## rhombohedral PbSn<sub>3</sub>Br<sub>8</sub> (lead tin bromide) [R-3m]
ML-r2SCAN+rVV10 results
electron mass (in the ab plane): 0.3 m_e

## hexagonal ZrNiO<sub>3</sub> (zirconium nickel oxide) [P6<sub>3</sub>/mmc]
ML-r2SCAN+U results
electron mass (in the ab plane): 1.2 m_e

## tetragonal Tl<sub>2</sub>SeBr<sub>6</sub> [I4/m]
ML-r2SCAN+rVV10 results
electron mass (in the ab plane): 0.5 m_e

## tetragonal Ag<sub>6</sub>MgS<sub>4</sub> (silver magnesium sulfide) [P4<sub>2</sub>/nmc]
ML-DFT (r2SCAN) results
electron mass (in the ab plane): 0.26 m_e

## rhombohedral Lu<sub>2</sub>NiGeO<sub>6</sub> [R-3]
ML-r2SCAN+U results
electron mass (in the ab plane): 5 m_e

## tetragonal NiTiF<sub>6</sub> (nickel titanium fluoride) [I4/mmm]
ML-DFT (r2SCAN) results
electron mass (in the ab plane): 12 m_e

## trigonal Hf<sub>3</sub>ZrTe<sub>8</sub>Cl<sub>4</sub>O<sub>22</sub> [P3]
ML-r2SCAN+rVV10 results
electron mass (in the ab plane): 1.9 m_e

## rhombohedral Ba<sub>3</sub>Sr<sub>9</sub>Te<sub>6</sub>N<sub>4</sub> [R-3c]
ML-r2SCAN+rVV10 results
electron mass (in the ab plane): 0.9 m_e

## Sr3Sb2Te2Se4 [R-3m]
ML-r2SCAN+rVV10 results
electron mass (in the ab plane): 0.14 m_e

## rhombohedral SrW(BO<sub>3</sub>)<sub>2</sub> [R-3]
ML-DFT (r2SCAN) results
electron mass (in the ab plane): 5 m_e

## rhombohedral CaLiTi(PO<sub>4</sub>)<sub>3</sub> [R3c]
ML-DFT (r2SCAN) results
electron mass (in the ab plane): 14 m_e

## rhombohedral Y<sub>3</sub>Li<sub>3</sub>ZrSe<sub>8</sub> (yttrium lithium zirconium selenide) [R-3m]
ML-r2SCAN+rVV10 results
electron mass (in the ab plane): 0.5 m_e